Approximate values: calculated results with some random noise added.

Method: approximate PBE0; property: binding energy (positive if they attract) (Ta_Hf(-3) + Y_Hf(-1) → Ta_Hf–Y_Hf(-4)); structure: a defect pair of an Y atom occupying a Hf lattice site and a Ta atom occupying a Hf lattice site in Hf1 O4 Zr1 (Pc, monoclinic, an ordered alloy) (remark: some electrons of Ta_Hf–Y_Hf(-4) may be the host's own; some electrons of Ta_Hf(-3) may be the host's own); value: about -0.4 eV.
The table lists the approximate PBE0 binding energy (positive if they attract) (C_O(-2) + Ti_Al(0) → C_O–Ti_Al(-2)) for C on O's site next to Ti on Al's site in α-Al2O3 (R-3c) as about 0.84 eV.
In approximate PBE0, the binding energy (positive if they attract) (Si_Y(-1) + H_i(-1) → Si_Y–H_i(-2)) associated with a defect pair of interstitial H and a Si atom occupying an Y lattice site in cubic Y2O3 (remark: Si_Y–H_i(-2) has rearranged away from the named sites) is 0.2 eV.
The approximate DFT-HSE06 data give the binding energy (positive if they attract) (Fermi level at the conduction band's bottom) for O on As's site next to a vacancy of As in zinc-blende AlAs (F-43m) (remark: the host may rearrange around O_As–v_As(-1); O_As–v_As can rearrange into a lower defect) as about 0.9 eV.
Applied to a defect pair of a vacant Al site and an Y atom occupying an Al lattice site in 2H-AlN (remark: Y_Al–v_Al(+1) can rearrange into a lower defect; Y_Al–v_Al can rearrange into a lower defect; the host may rearrange around Y_Al–v_Al(+1); v_Al can rearrange into a lower defect), approximate DFT-HSE06 gives the binding energy (positive if they attract) (Y_Al(0) + v_Al(+1) → Y_Al–v_Al(+1)) as 0.01 eV.
With approximate DFT-r2SCAN, the binding energy (positive if they attract) (Sn_Si(0) + Li_i(+1) → Sn_Si–Li_i(+1)) for a defect pair of interstitial Li and a Sn atom occupying a Si lattice site in quartz (SiO2) (P3_221, trigonal) is about 0.0 eV.
Our approximate DFT-HSE06 estimate of the binding energy (positive if they attract) (Fermi level at the valence band's top) for a defect pair of interstitial H and a Li atom occupying an Al lattice site in 2H-AlN is about 0.83 eV.
According to approximate DFT-HSE06, the binding energy (positive if they attract) (Fermi level at the conduction band's bottom) for a defect pair of a Zn atom occupying a Ga lattice site and a Fe atom occupying a Ga lattice site in hexagonal GaN equals -0.2 eV.
Modelling a defect pair of a Nb atom occupying a Ti lattice site and a F atom occupying an O lattice site in anatase TiO2 (I4_1/amd, tetragonal) with approximate DFT-HSE06, one finds that the binding energy (positive if they attract) (Fermi level at mid-gap) is about 0.24 eV.
Approximate PBE0 puts the binding energy (positive if they attract) (N_O(+4) + Si_In(+1) → N_O–Si_In(+5)) for a defect pair of a Si atom occupying an In lattice site and a N atom occupying an O lattice site in cubic In2O3 (remark: N_O–Si_In(+5) has rearranged away from the named sites; N_O–Si_In(+5) may not be converged; the host may rearrange around N_O–Si_In(+5)) at 0.3 eV.
